1L ZrNCl on a Co(10-10) electrode / ML-r2SCAN+rVV10 with HSE06 band edges (remark: this method failed a lab check) / Schottky barrier Φn: 0.1 eV
monolayer HfSe2 on Mo(110) / ML-r2SCAN+rVV10 with HSE06 band edges (remark: this method failed a lab check) / Schottky barrier Φn: 0.2 eV
1L MoSi2N4 on a CoSi2(111) electrode / ML-r2SCAN+rVV10 with HSE06 band edges (remark: this method failed a lab check) / Schottky barrier Φn: 1.3 eV
1L WSe2 on a Sb(01-12) electrode / ML-r2SCAN+rVV10 with HSE06 band edges (remark: this method failed a lab check) / Schottky barrier Φn: 0.8 eV
1L ZrNCl on a VN(100) electrode / ML-r2SCAN+rVV10 with HSE06 band edges (remark: this method failed a lab check) / Schottky barrier Φn: 0.1 eV
1L PtSe2 on a Td-MoTe2 electrode / ML-r2SCAN+rVV10 with HSE06 band edges (remark: this method failed a lab check) / Schottky barrier Φn: 0.8 eV
1L MoSi2N4 on an Ag(100) electrode / ML-r2SCAN+rVV10 with HSE06 band edges (remark: this method failed a lab check) / Schottky barrier Φn: 0.1 eV
1L WSe2 on a Sb(0001) electrode / ML-r2SCAN+rVV10 with HSE06 band edges (remark: this method failed a lab check) / Schottky barrier Φn: 0.6 eV
1L PbI2 on a VS2 electrode / ML-r2SCAN+rVV10 with HSE06 band edges (remark: this method failed a lab check) / Schottky barrier Φn: 1.4 eV
monolayer BiOBr on Al(110) / ML-r2SCAN+rVV10 with HSE06 band edges (remark: this method failed a lab check) / Schottky barrier Φn: -0.5 eV
monolayer GaSe on Pt3Sn(111) / ML-r2SCAN+rVV10 with HSE06 band edges (remark: this method failed a lab check) / Schottky barrier Φn: 1.1 eV
1L GeS on a Ga(010) electrode / ML-r2SCAN+rVV10 with HSE06 band edges (remark: this method failed a lab check) / Schottky barrier Φn: 1.0 eV
monolayer WS2 on In(101) / ML-r2SCAN+rVV10 with HSE06 band edges (remark: this method failed a lab check) / Schottky barrier Φn: 0.3 eV
monolayer WSi2N4 on Cu3Au(111) / ML-r2SCAN+rVV10 with HSE06 band edges (remark: this method failed a lab check) / Schottky barrier Φn: 1.4 eV
1L Bi2Te3 on a Cd(10-10) electrode / ML-r2SCAN+rVV10 with HSE06 band edges (remark: this method failed a lab check) / Schottky barrier Φn: -0.7 eV
monolayer ZrSe2 on Pt3Sn(111) / ML-r2SCAN+rVV10 with HSE06 band edges (remark: this method failed a lab check) / Schottky barrier Φn: 0.3 eV
1L HfS2 on a Cd(0001) electrode / ML-r2SCAN+rVV10 with HSE06 band edges (remark: this method failed a lab check) / Schottky barrier Φn: 0.2 eV
1L WSSe (Se side down) on a HfTe2 electrode / ML-r2SCAN+rVV10 with HSE06 band edges (remark: this method failed a lab check) / Schottky barrier Φn: 1.5 eV
monolayer SnSe on TaS2 / ML-r2SCAN+rVV10 with HSE06 band edges (remark: this method failed a lab check) / Schottky barrier Φn: 1.6 eV
1L PtS2 on a Ga(010) electrode / ML-r2SCAN+rVV10 with HSE06 band edges (remark: this method failed a lab check) / Schottky barrier Φn: 1.0 eV
1L MoS2 on a Bi(0001) electrode / ML-r2SCAN+rVV10 with HSE06 band edges (remark: this method failed a lab check) / Schottky barrier Φn: 0.2 eV
1L GaSe on a HfSiS electrode / ML-r2SCAN+rVV10 with HSE06 band edges (remark: this method failed a lab check) / Schottky barrier Φn: 1.4 eV
1L arsenene on a Pd(100) electrode / ML-r2SCAN+rVV10 with HSE06 band edges (remark: this method failed a lab check) / Schottky barrier Φn: 1.0 eV
1L α-In2Se3 (octahedral In down) on a TiS2 electrode / ML-r2SCAN+rVV10 with HSE06 band edges (remark: this method failed a lab check) / Schottky barrier Φn: 0.5 eV
1L SnSe2 on an AuIn2(111) electrode / ML-r2SCAN+rVV10 with HSE06 band edges (remark: this method failed a lab check) / Schottky barrier Φn: 0.0 eV
1L PtSe2 on a CuZn(110) electrode / ML-r2SCAN+rVV10 with HSE06 band edges (remark: this method failed a lab check) / Schottky barrier Φn: 0.9 eV
1L PtS2 on a Zn(10-10) electrode / ML-r2SCAN+rVV10 with HSE06 band edges (remark: this method failed a lab check) / Schottky barrier Φn: 0.8 eV
1L MoSSe (S side down) on a HfSiS electrode / ML-r2SCAN+rVV10 with HSE06 band edges (remark: this method failed a lab check) / Schottky barrier Φn: 0.5 eV
monolayer MoS2 on PtTe2 / ML-r2SCAN+rVV10 with HSE06 band edges (remark: this method failed a lab check) / Schottky barrier Φn: 0.4 eV
1L Bi2Te3 on a Mg(10-10) electrode / ML-r2SCAN+rVV10 with HSE06 band edges (remark: this method failed a lab check) / Schottky barrier Φn: -0.9 eV
1L ZrNCl on a CoSi2(110) electrode / ML-r2SCAN+rVV10 with HSE06 band edges (remark: this method failed a lab check) / Schottky barrier Φn: 0.3 eV
1L ZrS3 on a ZrSiS electrode / ML-r2SCAN+rVV10 with HSE06 band edges (remark: this method failed a lab check) / Schottky barrier Φn: 0.2 eV